Machine-learning estimates, not calculations

Vacancy-assisted diffusion of substitutional bromine on nitrogen sites in GaN (gallium nitride) (1- charge state) was studied in ML-estimated r²SCAN, where its migration barrier equals 4.25 eV.